Machine-learning estimates, not calculations

{"formula": "zinc blende Si0.5Ge0.5", "case": "Si-site vacancy neighboring a vanadium interstitial, an ordered alloy", "xc": "surrogate HSE", "remark": "shallow levels aren't counted", "(0/+1) CTL below the CBM [eV]": 0.96}
{"formula": "Y3Al5O12", "sg": "Ia-3d", "case": "Se migration by the vacancy mechanism, garnet, on O's site, paired with a vacancy of O, charge 0", "xc": "ML-predicted HSE06", "migration barrier [eV]": 3.69}
{"formula": "zinc-blende BAs", "case": "In occupying one B site next to Te substituting for As", "xc": "ML-predicted HSE06", "complex binding energy for total charge +1 [eV]": -0.11}
{"formula": "zinc-blende GaAs", "sg": "F-43m", "case": "Be-on-Ga substitution as a nearest neighbour of the Ca_Ga substitutional defect", "xc": "estimated HSE06", "neutral-state association energy [eV]": 0.1}
{"formula": "wurtzite GaN", "case": "C on Ga's site next to interstitial Ga", "xc": "ML-estimated HSE06", "remark": "shallow levels aren't counted", "transition level for +4/+2 relative to the VBM [eV]": 0.95}
{"formula": "wurtzite BeO", "case": "first-neighbour pair formed by Sb on the Be sublattice and K occupying one Be site", "xc": "ML-estimated HSE06", "Fermi-level-dependent binding energy at the valence band's top [eV]": -1.18}
{"formula": "rhombohedral LaAlO3", "case": "nearest-neighbour pair of Ca occupying one Al site and a single Ba atom replacing Al", "xc": "ML-predicted HSE06", "complex binding energy for total charge -1 [eV]": 0.25}
{"formula": "anatase TiO2", "sg": "I41/amd", "case": "complex of Si at an O site and an extra, interstitial H atom", "xc": "estimated HSE06", "fixed-charge binding energy for Si_O(-2) + H_i(+1) → Si_O–H_i(-1) [eV]": 0.63}
{"formula": "zinc-blende BN", "case": "Mn_i interstitial beside a Sr atom occupying a B site", "xc": "ML-estimated HSE06", "remark": "shallow levels aren't counted", "(0/-1) level measured from the valence band maximum [eV]": 5.01}
{"formula": "orthorhombic Si2N2O", "case": "nearest-neighbor pair of sodium replacing a silicon atom and substitutional carbon on the oxygen sublattice", "xc": "ML-estimated HSE06", "binding energy (positive if they attract) (C_O(-1) + Na_Si(-2) → C_O–Na_Si(-3)) [eV]": -0.28}
{"formula": "diamond cubic Si", "case": "Cu interstitial and Te at a site normally held by Si side by side", "xc": "ML-HSE06", "remark": "shallow levels aren't counted", "transition level above valence band (+1/0) [eV]": 1.01}
{"formula": "α-Al2O3", "case": "C_O-Ta_Al pair", "xc": "surrogate HSE06", "defect-pair binding energy for C_O(-2) + Ta_Al(-2) → C_O–Ta_Al(-4) [eV]": -0.19}
{"formula": "rock-salt MgO", "case": "Zr_Mg-Fe_i complex", "xc": "ML-estimated HSE06", "energy lowering upon pairing, Zr_Mg(+1) + Fe_i(0) → Zr_Mg–Fe_i(+1) [eV]": 0.57}
{"formula": "cubic Sc2O3", "case": "Ge_Sc-N_O complex", "xc": "ML-estimated HSE06", "binding energy (positive if they attract) (Ge_Sc(+1) + N_O(+1) → Ge_Sc–N_O(+2)) [eV]": 0.73}
{"formula": "cuprite Cu2O", "case": "Cl_O-F_O complex", "xc": "surrogate HSE06", "Fermi-level-dependent binding energy at mid-gap [eV]": 0.59}
{"formula": "TaC", "sg": "Fm-3m", "case": "Cu migration by the vacancy mechanism, rock-salt, on C's site, paired with a vacancy of C", "xc": "estimated r2SCAN", "kinetic barrier to long-range diffusion [eV]": 4.05}
{"formula": "monoclinic zirconium oxide (ZrO2)", "sg": "P21/c", "case": "interstitial vanadium diffusion, monoclinic, charge state +3", "xc": "ML-estimated HSE06", "migration barrier [eV]": 2.32}
{"formula": "3C-SiC", "case": "substitutional B on the C site and Hf substituting for Si on neighbouring sites", "xc": "ML-predicted HSE06", "remark": "shallow levels aren't counted", "transition level above valence band (0/-1) [eV]": 1.15}
{"formula": "bulk 2H-MoS2", "case": "interstitial Ca atoms in the +2 charge state", "xc": "ML-HSE06", "long-range migration barrier [eV]": 1.35}
{"formula": "monoclinic Ga2O3", "case": "1NN complex of an interstitial Cl atom with interstitial H", "xc": "ML-HSE06", "remark": "shallow levels aren't counted", "(+1/0) level measured from the valence band maximum [eV]": 2.94}
{"formula": "monoclinic HfO2", "case": "1NN complex of an extra Mn atom between lattice sites with substitutional Ca on the Hf site", "xc": "surrogate HSE06", "remark": "shallow levels aren't counted", "transition level above valence band (-2/-3) [eV]": 4.94}
{"formula": "ceria (CeO2)", "case": "first-neighbour pair formed by an extra F atom between lattice sites and Ce occupying one O site", "xc": "ML-predicted HSE06", "binding energy of the complex formed via Ce_O(0) + F_i(-1) → Ce_O–F_i(-1) [eV]": 0.94}
{"formula": "diamond-cubic Ge", "case": "substitutional Br on the Ge sublattice beside Al on the Ge site", "xc": "ML-predicted HSE06", "remark": "shallow levels aren't counted", "transition level above valence band (+1/0) [eV]": 0.46}
{"formula": "GeO2", "sg": "P42/mnm", "case": "mobile interstitial Be [+2], rutile", "xc": "surrogate r2SCAN", "migration barrier [eV]": 0.7}